Surrogate-model predictions

At the ML-r²SCAN+rVV10 level, hexagonal Cr₂AlC (0001) on fcc Pd (111) shows a W_sep of 5.99 J/m2. According to ML-r²SCAN+rVV10, fluorite-type PtIn₂ (111) on TiO₂ (112) [I4₁/amd] (remark: this method failed a lab check: work of separation) has a W_sep of 0.62 J/m2. At the ML-r²SCAN+rVV10 level, I41md NbP(103) on Fm-3m RbF(100) (remark: this method failed a lab check: work of separation) shows a W_sep of 0.4 J/m2. At the ML-r²SCAN+rVV10 level, L12 Ni₃Si (111) on hexagonal CaIn₂P₂ (0001) (remark: this method failed a lab check: work of separation) shows a W_sep of 2.39 J/m2. According to ML-r²SCAN+rVV10, orthorhombic Y₃Ge₄ (001) on orthorhombic BaCu₂Se₂ (100) (remark: this method failed a lab check: work of separation) has a W_sep of 2.29 J/m2. According to ML-r²SCAN+rVV10, C15 NdPt₂ (110) on orthorhombic YGe (010) has a W_sep of 2.91 J/m2. According to ML-r²SCAN+rVV10, P4mm BaTiO3(100) on I4/mmm Bi2O2Se(103) has a W_sep of 1.17 J/m2. At the ML-r²SCAN+rVV10 level, cubic TiCoSb (110) on cubic Ge (100) shows a W_sep of 2.48 J/m2. At the ML-r²SCAN+rVV10 level, bcc Cr (111) on ferroelectric orthorhombic HfO₂ (110) (remark: this method failed a lab check: work of separation) shows a W_sep of 2.46 J/m2. According to ML-r²SCAN+rVV10, Pnma FeB(210) on F-43m GaAs(100) (remark: this method failed a lab check: work of separation) has a W_sep of 1.47 J/m2. At the ML-r²SCAN+rVV10 level, cubic TmMg (100) on tetragonal CuAu (110) shows a W_sep of 3.28 J/m2. According to ML-r²SCAN+rVV10, B2 VTc (111) on hexagonal TaB₂ (0001) has a W_sep of 4.97 J/m2. At the ML-r²SCAN+rVV10 level, R-3m CaCN2(01-12) on R-3m LiCoO2(10-14) shows a W_sep of 1.1 J/m2. According to ML-r²SCAN+rVV10, F-43m ZnSe(110) on Fm-3m Ar(100) has a W_sep of 0.13 J/m2. At the ML-r²SCAN+rVV10 level, AlB2-type YSi₂ (10-10) on orthorhombic ZrPtGe (001) shows a W_sep of 3.03 J/m2. According to ML-r²SCAN+rVV10, tetragonal Nb₅Se₄ (110) on tetragonal NbP (001) has a W_sep of 2.84 J/m2. At the ML-r²SCAN+rVV10 level, Pm-3m SrZrO3(100) on Pm-3m KTaO3(110) shows a W_sep of 1.12 J/m2. According to ML-r²SCAN+rVV10, cubic ScPt₃ (111) on tetragonal MoO₂ (100) has a W_sep of 2.11 J/m2. At the ML-r²SCAN+rVV10 level, cubic LuMg (100) on cubic LuPd (110) shows a W_sep of 2.27 J/m2. According to ML-r²SCAN+rVV10, the V (110)/LaAlO₃ (10−14) (rhombohedral perovskite type) interface (remark: this method failed a lab check: a work of adhesion's change between two substrates) has a W_sep of 2.37 J/m2. At the ML-r²SCAN+rVV10 level, orthorhombic Cu₂SnTe₃ (010) on rhombohedral RbTbSe₂ (10-14) (remark: this method failed a lab check: work of separation) shows a W_sep of 0.41 J/m2. According to ML-r²SCAN+rVV10, hexagonal SrAg₅ (0001) on trigonal Sc₂C (0001) has a W_sep of 2.53 J/m2. According to ML-r²SCAN+rVV10, Pnma BaCO3(001) on Pnnm RuAs2(010) has a W_sep of 0.33 J/m2. According to ML-r²SCAN+rVV10, hexagonal LaGa₂ (0001) on A-type Nd₂O₃ (0001) (remark: this method failed a lab check: work of separation) has a W_sep of 1.18 J/m2. According to ML-r²SCAN+rVV10, cubic TiRu (100) on trirutile MgSb₂O₆ (001) (remark: this method failed a lab check: work of separation) has a W_sep of 5.45 J/m2. At the ML-r²SCAN+rVV10 level, cubic AgCl (100) on rhombohedral RbLaO₂ (10-14) shows a W_sep of 0.86 J/m2. According to ML-r²SCAN+rVV10, trigonal CaSb₂O₆ (11-20) on hexagonal AlN (10-10) has a W_sep of 2.89 J/m2. According to ML-r²SCAN+rVV10, hcp Os (0001) on orthorhombic ScGe (010) has a W_sep of 3.35 J/m2. At the ML-r²SCAN+rVV10 level, orthorhombic Zr₃AlN (001) on body-centered tetragonal In (101) shows a W_sep of 2.3 J/m2. According to ML-r²SCAN+rVV10, tetragonal Sn (100) on fluorite CaF₂ (111) (remark: this method failed a lab check: work of separation) has a W_sep of 0.3 J/m2. According to ML-r²SCAN+rVV10, Fm-3m TaC(100) on P42/mnm TiO2(100) (remark: this method failed a lab check: work of separation) has a W_sep of 0.91 J/m2. According to ML-r²SCAN+rVV10, tetragonal NbAs (101) on tetragonal TaP (103) has a W_sep of 2.12 J/m2.